formula, space group, case, functional, remark, (-/0) thermodynamic transition level above the valence band edge [eV]
rhombohedral LiNbO3 (lithium metaniobate), "R3c, No. 161", Cu_i, ML-DD-RSH-CAM, further charges may be stable, 5.57
orthorhombic KNb3O8 (potassium triniobate), "Cmcm, No. 63", N_O, ML-r2SCAN with HSE06 band edges, further charges may be stable, 1.50
pectolite (NaCa2Si3O8(OH)), -, Al_Si, ML-r2SCAN with HSE06 band edges, further charges may be stable, 1.73
LaScGaAsN2, Cc, Mn on Ga's site, ML-HSE06 hybrid DFT, further charges may be stable, 0.48
tetragonal Ba2In2O5 (barium indium oxide), "P4/mmm, No. 123", Va_Ba, ML-r2SCAN with HSE06 band edges, further charges may be stable, 0.18
tetragonal Ra4Al2Te2Se5, "P4/mbm, No. 127", K_Ra, ML-DD-RSH-CAM, further charges may be stable, 0.52
Zn2TeSe, P3m1, Ni on Zn's site, ML-HSE06 hybrid DFT, further charges may be stable, 1.01
orthorhombic Ba3SrO4, "Cmmm, No. 65", Y_Sr, ML-r2SCAN with HSE06 band edges, further charges may be stable, 3.69
TlNdS2, R-3m, Hf on S's site, ML-HSE06 hybrid DFT, further charges may be stable; 4f levels left out, 1.40
tetragonal AgAlS2 (silver thioaluminate), "I-42d, No. 122", P_S, ML-r2SCAN with HSE06 band edges, further charges may be stable, 1.56
monoclinic Cu2MgSiTeSe3, "Cm, No. 8", As_Si, ML-r2SCAN with HSE06 band edges, further charges may be stable, 1.21
Ag2BeGeS4, I-4, Cu on Ge's site, ML-r2SCAN with HSE06 band edges, further charges may be stable, 1.06